monoclinic CdBe₂Te₃ (Cc) by ML-r2SCAN and r2SCAN+rVV10 => high-frequency dielectric constant 7.3
BaSnS3 (Aem2) by ML-HSE06 => estimated band gap E_g 2.6 eV
HfSc12Al4Zn5 (F-43m) by ML-HSE06 => estimated band gap E_g 0.0 eV
Os(0001)/VB(101) interface by ML-r2SCAN+rVV10 (remark: this method failed a lab check) => W_sep 5.2 J/m2
crystalline W₃AlN₄/a-HfO₂ interface by ML-r2SCAN (remark: a learned potential made the glass) => work of adhesion W_ad for rigid separation 2.1 J/m2
(101̄1) trigonal HfW₇N₁₂ surface (P3̄1m) by ML-PBEsol => E_vac − E_F 5.0 eV
tetragonal ScAu₂Cu (I4/mmm) by ML-r2SCAN => estimated band gap E_g 0.0 eV
amorphous Pt66Y34 oxynitride with 15% N by ML-r2SCAN+rVV10 (remark: a learned potential made the glass) => modulus of elasticity 90 GPa